Neural-network predictions for known or invented materials (not calculations).

We ran ML-r2SCAN+rVV10 on orthorhombic KAuThTe$_{3}$ (Cmcm, no. 63) and found that its mean lattice thermal conductivity with one isotope of each element at 300 K by the Boltzmann equation in r2SCAN is 0.86 W/(m K).
We ran ML-r2SCAN on Ca3Mg5F16 (C2/c) (at 300 K) and found that its isotopically pure lattice thermal conductivity is 3.01 W/(m K).
When trigonal GaVO$_{4}$ (P3$_{1}$21, no. 152) is calculated with ML-r2SCAN, the mean lattice thermal conductivity with one isotope of each element at 300 K by the Boltzmann equation in r2SCAN is 2.03 W/(m K).
When tetragonal SrCdZn$_{2}$S$_{4}$ (I$\bar{4}$2m, no. 121) is calculated with ML-r2SCAN, the mean lattice thermal conductivity with one isotope of each element at 300 K by the Boltzmann equation in r2SCAN is 2.54 W/(m K).
We ran ML-r2SCAN+rVV10 on monoclinic YScBr$_{3}$ (C2/m, no. 12) and found that its mean lattice thermal conductivity with one isotope of each element at 300 K by the Boltzmann equation in r2SCAN is 2.99 W/(m K).
When Ba2Co4SnGeO12 (P-1) (at 300 K) is calculated with ML-r2SCAN+U, the isotopically pure lattice thermal conductivity is 8.0 W/(m K).
We ran ML-r2SCAN+U on triclinic BaCoP$_{2}$O$_{7}$ (P$\bar{1}$, no. 2) (300 K) and found that its isotopically pure lattice thermal conductivity is 1.86 W/(m K).
When Ba3NiSb2O9 (P63mc) (at 300 K) is calculated with ML-r2SCAN+U, the isotopically pure lattice thermal conductivity is 2.39 W/(m K).
We ran ML-r2SCAN on Mg6InCuTe3S5 (P-1) and found that its mean lattice thermal conductivity with one isotope of each element at 300 K by the Boltzmann equation in r2SCAN is 2.37 W/(m K).
We ran ML-r2SCAN on Nb2VN3O3 (Pnma) and found that its mean lattice thermal conductivity with one isotope of each element at 300 K by the Boltzmann equation in r2SCAN is 8.9 W/(m K).
When monoclinic AgCuAl$_{2}$S$_{2}$Se$_{2}$ (C2, no. 5) is calculated with ML-r2SCAN+rVV10, the mean lattice thermal conductivity with one isotope of each element at 300 K by the Boltzmann equation in r2SCAN is 1.32 W/(m K).
We ran ML-r2SCAN on scheelite LuPO$_{4}$ and found that its mean lattice thermal conductivity with one isotope of each element at 300 K by the Boltzmann equation in r2SCAN is 10.7 W/(m K).
We ran ML-r2SCAN on monoclinic Pb$_{3}$MoO$_{5}$ (P2$_{1}$, no. 4) (300 K) and found that its isotopically pure lattice thermal conductivity is 1.20 W/(m K).
When orthorhombic Ca$_{5}$Te$_{4}$S (Cmc2$_{1}$, no. 36) (temperature: 300) is calculated with ML-r2SCAN, the mean lattice thermal conductivity with one isotope of each element at 300 K by the Boltzmann equation in r2SCAN is 1.38 W/(m K).
When monoclinic Ca$_{7}$Be$_{2}$N$_{6}$ (C2/m, no. 12) (300 K) is calculated with ML-r2SCAN, the isotopically pure lattice thermal conductivity is 3.8 W/(m K).
When tetragonal Cu$_{2}$ZnSnS$_{4}$ (I$\bar{4}$2m, no. 121) (300 K) is calculated with ML-r2SCAN, the isotopically pure lattice thermal conductivity is 10.1 W/(m K).
We ran ML-r2SCAN+rVV10 on AlSnS3 (P-31m) (at 300 K) and found that its isotopically pure lattice thermal conductivity is 6.0 W/(m K).
We ran ML-r2SCAN on monoclinic AgRhF$_{7}$ (Pm, no. 6) (300 K) and found that its isotopically pure lattice thermal conductivity is 1.27 W/(m K).
When hexagonal Ra$_{3}$Sb$_{2}$P (P$\bar{6}$2m, no. 189) is calculated with ML-r2SCAN+rVV10, the mean lattice thermal conductivity with one isotope of each element at 300 K by the Boltzmann equation in r2SCAN is 1.60 W/(m K).
We ran ML-r2SCAN on AlGa2InP4 (P43212) (at 300 K) and found that its isotopically pure lattice thermal conductivity is 34 W/(m K).
When trigonal Ag$_{2}$YAlO$_{4}$ (P$\bar{3}$m1, no. 164) is calculated with ML-r2SCAN, the mean lattice thermal conductivity with one isotope of each element at 300 K by the Boltzmann equation in r2SCAN is 8.8 W/(m K).
We ran ML-r2SCAN+rVV10 on rhombohedral BiSiS$_{3}$ (R$\bar{3}$, no. 148) and found that its mean lattice thermal conductivity with one isotope of each element at 300 K by the Boltzmann equation in r2SCAN is 3.10 W/(m K).
We ran ML-r2SCAN on orthorhombic BaAgF$_{5}$ (Pbcm, no. 57) (300 K) and found that its isotopically pure lattice thermal conductivity is 1.04 W/(m K).
We ran ML-r2SCAN+rVV10 on Ag2InAlTe4 (I-4) and found that its mean lattice thermal conductivity with one isotope of each element at 300 K by the Boltzmann equation in r2SCAN is 1.44 W/(m K).
We ran ML-r2SCAN on monoclinic Sr$_{2}$CdSiGeO$_{7}$ (C2/c, no. 15) (300 K) and found that its isotopically pure lattice thermal conductivity is 1.70 W/(m K).
When MoO(PO4) (Pnma) (at 300 K) is calculated with ML-r2SCAN+U, the isotopically pure lattice thermal conductivity is 4.8 W/(m K).
We ran ML-r2SCAN on monoclinic Mg$_{5}$Zn$_{14}$Cd$_{21}$S$_{40}$ (Pm, no. 6) (300 K) and found that its isotopically pure lattice thermal conductivity is 5.4 W/(m K).
When triclinic KNaS$_{2}$O$_{7}$ (P$\bar{1}$, no. 2) (300 K) is calculated with ML-r2SCAN, the isotopically pure lattice thermal conductivity is 0.76 W/(m K).
We ran ML-r2SCAN+rVV10 on tetragonal CdAl$_{2}$GeAs$_{4}$ (I$\bar{4}$2m, no. 121) (temperature: 300) and found that its mean lattice thermal conductivity with one isotope of each element at 300 K by the Boltzmann equation in r2SCAN is 15.9 W/(m K).
We ran ML-r2SCAN+rVV10 on triclinic Rb$_{4}$Zn$_{2}$SnGeTe$_{8}$ (P$\bar{1}$, no. 2) and found that its mean lattice thermal conductivity with one isotope of each element at 300 K by the Boltzmann equation in r2SCAN is 0.313 W/(m K).
When Ag3VPo2Se2 (Cmm2) (at 300 K) is calculated with ML-r2SCAN, the isotopically pure lattice thermal conductivity is 0.71 W/(m K).
We ran ML-r2SCAN on cubic HfTi$_{2}$Ni$_{3}$Sb$_{4}$ (I$\bar{4}$3d, no. 220) and found that its mean lattice thermal conductivity with one isotope of each element at 300 K by the Boltzmann equation in r2SCAN is 4.1 W/(m K).